Output of a DFT surrogate for materials that may not exist

| formula | method | remark | electron barrier from the first layer into the second [eV] |
|---|---|---|---|
| InAs/In0.875Ga0.125As0.5P0.5 heterostructure on GaSb(001) | ML-HSE06+SOC | this method failed a lab check | 0.2 |
| Zn0.5625Cd0.4375Se/Cd0.875Mg0.125S heterostructure on Zn0.625Cd0.375Se(001) | ML-HSE06+SOC | this method failed a lab check | -0.1 |
| In0.5625Ga0.4375P/In0.1875Al0.3125Ga0.5P heterostructure on AlAs0.875Sb0.125(001) | ML-HSE06+SOC | this method failed a lab check | 0.0 |
| In0.0625Ga0.9375As/In0.125Al0.875As0.9375Sb0.0625 on GaSb(001) | ML-HSE06+SOC | this method failed a lab check | 0.7 |